In place of calculations or measurements, all entries below give a machine-learned model's estimate of what the named method would yield. Some random noise has been added.

For reference, the estimated hybrid DFT (HSE06) interstitial binding energy (relative to the existing neutral cluster and a distant neutral interstitial, positive if bound) for the defect in diamond-cubic Ge (Fd-3m) made by adding one Fe atom in an interstitial position to a monovacancy with three C substituted in its first shell is 3.4 eV.
According to estimated hybrid DFT (HSE06), the binding energy (> 0 is attractive) for neutral defects for the Hf–N complex (Hf(i)–N(Si)) in diamond cubic silicon equals 2.6 eV.
The entry for Ta(110) on Ti-terminated Ti2AlN(0001) with 13.1 atoms/nm² of Mn where the two meet (remark: this method has passed no lab check, and failed one on pairs that react) records the estimated r2SCAN+rVV10 relaxed separation work (lower of the values for leaving the impurity on the film or on the substrate) as 5.5 J/m^2.
For C at an interstitial site where Mn5Ge3 (Mn5Si3 type) meets SiGe(110) (remark: an idealized interface), the estimated DFT (r2SCAN) segregation energy (negative when the best interface site is more stable than a site inside the semiconductor) is -2.1 eV.
Q: What is the estimated hybrid DFT (HSE06) association energy (positive = bound) for neutral defects for H on O's site next to interstitial Ag in wurtzite ZnO (P63mc)? A: 1.8 eV.
Within the estimated DFT (r2SCAN) approximation, the dopant segregation energy (best interface site relative to the semiconductor interior, negative if the interface is preferred) for substitutional Be on the Si site at the boundary between Si(110) and a film of VN (rock salt) (remark: an idealized interface) takes the value -2.6 eV.
Going by estimated hybrid DFT (HSE06), the binding energy (positive means attraction) for neutral defects for a complex of boron at an interstitial site and sulfur at an interstitial site in zinc-blende Si0.5Ge0.5 (ordered mixed crystal) should be 1.8 eV.
The predicted binding energy (energy cost of separating the pair) for neutral pair from neutral constituents for Re on Ti's site next to S on O's site in anatase TiO2 (I41/amd), using estimated hybrid DFT (HSE06), is about 0.9 eV.
With the estimated hybrid DFT (HSE06) functional, the pair dissociation energy (energy needed to split the neutral pair into isolated neutral defects) for the H-on-Se substitution with substitutional H on the Se site as its nearest neighbour in 1L-WSe2 works out to 0.6 eV.
This section concerns a defect pair of ruthenium on the silicon site and bismuth on the silicon site (Ru_Si–Bi_Si) in hafnon (HfO4Si), whose binding energy of the complex (positive = bound) for neutral pair from neutral constituents in estimated hybrid DFT (HSE06) is about 5.4 eV.
Evaluating the pair binding energy (neutral pair from neutral constituents, positive if bound) for the Co-Cr pair (CoSi–CrGe) in zinc-blende Si0.5Ge0.5 (F-43m, an ordered alloy) with estimated hybrid DFT (HSE06) gives about 1.12 eV.
For H at an interstitial site at the Ge(001) face beneath a layer of TaMoN (remark: an idealized interface), we find the estimated DFT (r2SCAN) best-site segregation energy (interface minus semiconductor interior) to be -1.67 eV.
Next is a defect pair in 1L-WSe2 with an extra Cr atom on the monolayer next to an adsorbed Al atom (remark: all defects neutral), where estimated hybrid DFT (HSE06) puts the defect-pair binding energy at 0.24 eV.
The predicted E_bind (neutral defects, > 0 is attractive) for interstitial O paired with O-site Br in hafnon (hafnium orthosilicate), using estimated hybrid DFT (HSE06), is 3.34 eV.
Checked the estimated r2SCAN+rVV10 relaxed interfacial work of separation for an overlayer of Ag(001) on CaF2(111) with B at a coverage of 0.82 ML at the buried interface (remark: this method failed a lab check: a work of adhesion's change between two substrates) and got 0.3 J/m^2.
The short answer is that the estimated hybrid DFT (HSE06) binding energy (positive if they attract) (between neutral defects) for a vacancy of Ge next to In on Ge's site in zinc-blende SiGe (F-43m, an ordered alloy) is 1.55 eV.
Note on the Ca(111)/Ti-terminated Ti2AlC(0001) boundary decorated with 12.4 atoms of O per square nanometre (remark: not checked against measurements): relaxed work of separation (cost per unit area of detaching the film, with the impurity on the more favourable face) with estimated DFT (r2SCAN) is about 2.7 J/m^2.
Question: For Ag on Ge's site next to W on Si's site in zinc-blende SiGe (F-43m, an ordered alloy), what is the association energy (neutral pair from neutral constituents, > 0 is attractive) in estimated hybrid DFT (HSE06)? Answer: 1.27 eV.
